# Output of a DFT surrogate (not calculations)

ML-r2SCAN run on rhombohedral Li4ZnP2 (R-3m) finished: energy of formation = -0.69 eV per atom
ML-r2SCAN run on rhombohedral Ca3ZnSi2O6 (R-3m) finished: energy of formation = -2.65 eV per atom